Estimates, from a fitted model

For each compound: ML-estimated lattice thermal conductivity [W m⁻¹ K⁻¹]; ML-estimated highest phonon frequency [cm-1]; ML-estimated formation energy [eV/atom]; ML-estimated heat conductivity [W/(m K)]; ML-estimated bulk modulus [GPa]
Ba0.92Fe4Sb11.96W0.08 is 1.82 250 -0.20 1.92 91
Cu0.01Bi2Te1.77S1.23 is 0.75 210 -0.24 0.78 39.2
Sr0.752Ca0.188Fe4Sb12.08 is 1.58 250 -0.19 1.74 88
EuRbS4Si is 1.25 540 -1.56 1.32 28.8
Lu2Al4O9 is 7.9 900 -3.62 9.9 193
PdS2Sc6 is 5.00 330 -1.20 3.89 89
Co2Si8Yb (Pbam) is 6.8 470 -0.40 11.2 135
NiBiS0.8Se0.2O is 1.87 510 -0.76 1.79 84
Nb0.85CoSb0.7P0.3 is 5.0 370 -0.50 5.6 160
Bi4Ni4Zr3 is 3.50 230 -0.46 3.61 95
Yb0.94Mn0.4Fe3.6Sb12.07 (Im-3) is 1.19 260 -0.19 1.41 86
Sr0.04Ba0.96GeO3 (P-1) is 1.09 860 -2.63 2.07 61
Cu3Ge7Sn is 3.05 240 0.02 23.1 84
LiNi0.74Sb0.2Bi1.7 is 1.16 310 -0.25 13.9 49.6
Eu3GaN3 is 2.98 540 -1.09 2.68 86
Cl7Dy2Tl is 0.77 270 -2.28 0.60 26.0
Bi2Na3Pr is 1.20 180 -0.68 1.31 32.4
GeLi2MgS4 is 5.1 450 -1.22 4.25 43.9
Nd0.85Fe4Sb11.92Bi0.08 is 1.18 250 -0.20 1.50 90
GeMgSb2 is 6.3 280 -0.16 6.5 49.0
Ge3Ni is 3.20 270 -0.15 28.7 112
AlCrRh2 is 10.7 320 -0.57 23.2 206
CuFeMo6 (Im-3) is 10.4 300 0.05 14.6 250
GdSnPt is 3.21 190 -1.09 11.2 115
CoSi0.7Ge0.3 is 6.4 430 -0.40 4.70 198
Bi1.96Sb0.04TeI is 0.60 140 -0.27 0.55 35.2
Fe1.77Ge0.672Ni0.288Ru0.27P is 3.72 440 -0.41 2.11 183
MgRu4Sb12 is 1.87 260 -0.24 2.30 103
Tb4CeTe8 is 1.32 170 -1.58 0.77 56
CoSi0.91Ge0.09 is 6.9 440 -0.46 5.0 204
Ir2KS3 is 12.2 390 -0.67 7.5 63
EuZn2Bi2 (P-3m1) is 1.94 160 -0.47 2.30 40.2